{"formula": "CuZn(110) coating on IrSi(011) (MnP type)", "xc": "ML-r2SCAN+rVV10", "remark": "this method failed a lab check", "interfacial cleavage energy [J m-2]": 2.81}